Properties predicted by machine learning for possibly hypothetical materials:

ML-r²SCAN+rVV10 predicts that double-layer LaTe2 (remark: this method failed a lab check) has a work of separation of 0.358 J/m².
ML-r²SCAN+rVV10 gives double-layer TaCoTe4 (remark: this method failed a lab check) a work of separation of 0.357 J/m².
ML-r²SCAN+rVV10 predicts that bilayer GeBi2Se4 (remark: this method failed a lab check) has a work of separation of 0.302 J/m².
ML-r²SCAN+rVV10 gives double-layer Zn3In2S6 (remark: this method failed a lab check) a work of separation of 0.501 J/m².
ML-r²SCAN+rVV10 gives bilayer ZrSe (remark: this method failed a lab check) a work of separation of 0.483 J/m².
ML-r²SCAN+rVV10 gives bilayer VAgP2S6 (remark: this method failed a lab check) a work of separation of 0.249 J/m².
ML-r²SCAN+rVV10 gives double-layer P2S3 (remark: this method failed a lab check) a work of separation of 0.231 J/m².
ML-r²SCAN+rVV10 gives double-layer ZrPTe (remark: this method failed a lab check) a work of separation of 0.389 J/m².
ML-r²SCAN+rVV10 predicts that double-layer Ni3TiTe6 (remark: this method failed a lab check) has a work of separation of 0.451 J/m².
ML-r²SCAN+rVV10 predicts that double-layer ScSe2 (remark: this method failed a lab check) has a work of separation of 0.339 J/m².
ML-r²SCAN+rVV10 predicts that bilayer MnAl2Te4 (remark: this method failed a lab check) has a work of separation of 0.241 J/m².
ML-r²SCAN+rVV10 gives double-layer CsHg5Cl11 (remark: this method failed a lab check) a work of separation of 0.375 J/m².